Learned estimates of DFT results for materials that may not exist.

AgBi2O2(PO4) in C2/c | ML-r²SCAN+rVV10 | mean electron effective mass: 0.83 electron masses
Li2MgSnS4 in I-4 | ML-r²SCAN+rVV10, without spin-orbit coupling, over all directions | mean electron effective mass: 0.61 electron masses
OsMn(SeCN)4 in I-4 | ML-r2SCAN meta-GGA | mean electron effective mass: 5.2 electron masses
MoTe3SeBr in P-1 | ML-r²SCAN+rVV10 | mean electron effective mass: 0.59 electron masses